Estimates, from a fitted model

For each compound: ML-estimated electron effective mass [m₀]; ML-estimated thermal conductivity k [W/m·K]; ML-estimated heat of formation [eV/atom]
Rb2Sb2S6 = 0.69 1.0 -0.67
CoSn(OH)6 = 0.484 2.3 -1.25
Rh0.03Si0.97 = 0.404 21 -0.03
Al5AgO8 = 0.51 5.5 -3.09